Machine-learning estimates, not calculations

When Fe atom at an interstitial site [+1] in diamond is calculated with surrogate HSE06, the rate-limiting migration barrier is 1.29 eV.

We ran surrogate r2SCAN on Y atom at an interstitial site with charge +3 in ZrO2 (P21/c) (monoclinic) and found that its long-range migration barrier is 2.18 eV.

When Br interstitial carrying total charge -1 in SnO2 (rutile) is calculated with ML-r2SCAN, the migration energy is 0.49 eV.

When diffusing Nb interstitials carrying total charge +4 in zinc-blende ZnSe is calculated with ML-predicted r2SCAN, the migration barrier is 1.55 eV.

When Bi interstitial with charge +5 in TiO2 (P42/mnm) (rutile) is calculated with surrogate HSE06, the migration energy is 1.91 eV.

We ran ML-predicted r2SCAN on the +3 state of Ta_i in La2O3 (hexagonal) and found that its migration barrier is 1.67 eV.

We ran ML-HSE06 on Ni_int in the +1 charge state in AlAs (F-43m) (zinc-blende) and found that its energy barrier for diffusion (excluding formation) is 0.36 eV.

When interstitially diffusing Se in charge state -2 in Si3N4 (β-phase) is calculated with ML-r2SCAN, the rate-limiting migration barrier is 0.19 eV.

When the +2 state of Ru in interstitial configuration in Ge (Fd-3m) (diamond-cubic) is calculated with ML-predicted r2SCAN, the energy barrier for diffusion (excluding formation) is 0.83 eV.

We ran surrogate r2SCAN on Ag-site P with an adjacent Ag vacancy in Ag (Fm-3m) (fcc) and found that its migration enthalpy is 0.53 eV.

When Si on interstitial sites, q = +4 in YOF (rhombohedral) is calculated with ML-HSE06, the energy barrier for diffusion (excluding formation) is 2.03 eV.

We ran ML-estimated r2SCAN on Mo_Ga bound to a nearest-neighbour Ga vacancy in the -2 charge state in Ga2O3 (β-phase) and found that its energy barrier for diffusion (excluding formation) is 2.71 eV.

We ran surrogate r2SCAN on H in interstitial configuration carrying total charge -1 in GaN (wurtzite) and found that its long-range migration barrier is 1.57 eV.

When the Fe_Ti-V_Ti pair in rock-salt TiC is calculated with ML-estimated r2SCAN, the migration barrier is 5.09 eV.

When interstitial C atoms in the +4 charge state in CdTe (F-43m) (zinc-blende) is calculated with surrogate HSE06, the rate-limiting migration barrier is 1.37 eV.

We ran ML-r2SCAN on migration of interstitial Fe in GaAs (F-43m) (zinc-blende, charge +2) and found that its kinetic barrier to long-range diffusion is 0.57 eV.

When As atom at an interstitial site carrying total charge +1 in Y2O3 (Ia-3) (bixbyite) is calculated with ML-predicted HSE06, the rate-limiting migration barrier is 1.07 eV.

When Co_i with charge 0 in CaF2 (Fm-3m) (fluorite-type) is calculated with surrogate r2SCAN, the migration barrier is 1.09 eV.

We ran ML-HSE06 on the interstitial B atom, q = -1 in GeO2 (P42/mnm) (rutile) and found that its kinetic barrier to long-range diffusion is 1.71 eV.

We ran ML-predicted r2SCAN on Y on Zn moving with a neighbouring V_Zn [-1] in zinc-blende ZnTe and found that its migration barrier is 1.49 eV.

When vacancy-assisted Bi on Si sites (with V_Si) in CoSi2 (fluorite-type) is calculated with ML-r2SCAN, the migration barrier is 2.32 eV.

We ran ML-r2SCAN on Lu migration by the interstitial mechanism in BAs (F-43m) (zinc-blende, charge +1) and found that its long-range migration barrier is 2.17 eV.

We ran ML-r2SCAN on Si-site Sc with an adjacent Si vacancy carrying total charge -1 in SiC (P63mc) (4H) and found that its rate-limiting migration barrier is 4.35 eV.

We ran ML-estimated r2SCAN on Bi_i [+5] in Al2O3 (θ-phase) and found that its long-range migration barrier is 2.54 eV.

We ran ML-estimated HSE06 on B migration by the interstitial mechanism in YF3 (Pnma) (orthorhombic, charge -1) and found that its migration barrier is 1.11 eV.

We ran ML-r2SCAN on Mn(i) [+3] in SiGe, ordered as zinc blende (the real alloy is random) and found that its energy barrier for diffusion (excluding formation) is 0.92 eV.

We ran ML-estimated HSE06 on Si interstitial in charge state +2 in ZnS (F-43m) (zinc-blende) and found that its kinetic barrier to long-range diffusion is 0.97 eV.

When Nb_N bound to a nearest-neighbour N vacancy in ZrN (Fm-3m) (rock-salt) is calculated with ML-estimated r2SCAN, the migration enthalpy is 4.17 eV.

We ran surrogate r2SCAN on N-site Cl with an adjacent N vacancy, q = +3 in AlN (wurtzite) and found that its diffusion barrier is 4.5 eV.

When Cu(i)(+2) in BeO (P63mc) (wurtzite) is calculated with surrogate r2SCAN, the migration barrier is 1.1 eV.

When F_Cu with a neighbouring V_Cu in Cu (Fm-3m) (fcc) is calculated with ML-r2SCAN, the migration barrier is 0.7 eV.

When ruthenium migration by the interstitial mechanism in HfO2 (Pca21) (polar orthorhombic, charge 0) is calculated with ML-predicted r2SCAN, the long-range migration barrier is 1.86 eV.